ML estimates for real and hypothetical materials:

compound	functional	remark	predicted optical band gap (Tauc) [eV]
SiHfON glass (35.7 at.% Si, 3.5 at.% Hf, 25.5 at.% O and 35.3 at.% N)	ML-r2SCAN with HSE06's shift	a learned potential made the glass; this method failed a lab check	4.2